crystal; space group; case; method; remark; result
Hf/4H-SiC(000-1) interface; -; -; ML-r²SCAN with HSE06 band edges; this method failed a lab check; electron barrier 0.7 eV
KTe; Fm-3m, #225; (100) facet; ML-r²SCAN+rVV10; -; surface energy 0.2 J/m2
Sr3NiNb2O9; P-3c1; Sr and Ni on each other's sites, charge: 0; ML-DFT (r2SCAN); -; energy to exchange two nearby atoms 3.3 eV
BaNb4O6(001)/Nb(110); -; -; ML-r²SCAN+rVV10; this method failed a lab check; work of separation 2.2 J/m²
Cu3LiS2; P-1, #2; -; ML-DFT (r2SCAN); -; mean electron mass 0.3 m_e
β-Ga1.5Al0.5O3–β-Al0.5In0.25Ga1.25O3 heterointerface grown on β-Al1.25In0.25Ga0.5O3(−201); -; -; an ML model of a dielectric-dependent hybrid+SOC; this method failed a lab check; hole barrier from the first layer into the second -0.2 eV
CoCrGe; P6_3/mmc, #194; -; ML-DFT (PBEsol); -; phonon-limited resistivity at 300 K 50 μΩ cm
BiRbS2; P2_1/c, #14; -; ML-r²SCAN+rVV10; without LO-TO splitting; top optical phonon 311 cm-1
Fe2O5Sr2; P2_1/m, #11; (100) facet; an ML model of the study of adsorption in HSE06 (starting from r²SCAN's structures); -; adsorption energy of F by HSE06 -0.1 eV
ZrTe2(0001)/CaCN2(01-12); -; -; ML-r²SCAN+rVV10; this method failed a lab check; work of separation 0.3 J/m²
Co5InSc6; Immm, #71; (015) facet; ML-DFT (r2SCAN); -; work function 3.6 eV
N-Si glass (43 at.% Si, balance N, mass density 2.854 g cm⁻³); -; -; ML-DFT (r2SCAN); a learned potential made the glass; static dielectric constant 8
Hf3O8Sn; Cmmm, #65; (010) facet; ML-r²SCAN+rVV10; -; ionization energy 7.6 eV
PbTiO3–Pb0.5Sr0.5SnO3 heterointerface grown on BaTiO3(001); -; -; an ML model of a dielectric-dependent hybrid+SOC; this method failed a lab check; electron barrier from the first layer into the second 0.4 eV
AlGa2Ta; Pmmm, #47; -; ML-DFT (r2SCAN); -; shear modulus 79 GPa
Ca0.45Al0.41Mg0.14O1.2 glass; -; -; an ML model of a learned potential; -; density 3.2 g/cm³
PdPt3Ru16Ti20; Cmce, #64; -; ML-DFT (r2SCAN); -; bulk modulus 223 GPa
Ag4Al4Sr3; Immm, #71; -; ML-DFT (r2SCAN); -; shear modulus 21 GPa
F14Ge2In21Sr14W; I4/mmm, #139; -; ML-DFT (r2SCAN); -; plasma frequency 2.1 eV
In0.1875Al0.8125As0.0625P0.9375–Al0.625In0.375P heterointerface grown on AlAs0.9375P0.0625(001); -; -; ML-HSE06+SOC; this method failed a lab check; hole barrier from the first layer into the second 0.0 eV
La3RuBi; F-43m; -; ML-DFT (r2SCAN); -; mean linear thermal expansion at 300 K 12 ppm/K
Au6AlSi; Pmn21; -; ML-DFT (r2SCAN); -; mean linear thermal expansion at 300 K 17 ppm/K
amorphous Si69Cr31; -; -; ML-DFT (r2SCAN); a learned potential made the glass; density 4.6 g/cm³
Cd2Se6V2; R-3, #148; -; ML-r²SCAN+rVV10; -; bulk modulus 67 GPa